Machine-learning estimates, not calculations

surrogate DFT-HSE06 predicts that the Cr–F complex (Crᵢ–F_{O}) in monoclinic O₂Zr has an E_bind (F_{O}⁺¹ + Crᵢ⁺² -> (F_{O}–Crᵢ)⁺³, positive if bound) of -0.37 eV.